Machine-learning estimates, not calculations

tetragonal IrO2 (110) on hexagonal Li3As (10-10)
functional: estimated r2SCAN+rVV10
remark: this method failed a lab check: work of separation
work per unit area to separate the interface into two free surfaces: 1.93 J m-2

tetragonal NbTe4 (111) on orthorhombic SrSi6N8 (010)
functional: estimated r2SCAN+rVV10
remark: this method failed a lab check: work of separation
work per unit area to separate the interface into two free surfaces: 0.91 J m-2